These calculated values have been blurred a little, so none is exact

wurtzite GaN in P63mc, As on N's site next to Li on Ga's site / approximate HSE06 hybrid DFT (remark: As_N–Li_Ga can rearrange into a lower defect) / binding energy (positive = bound) for n-type limit, EF = Ec 0.92 eV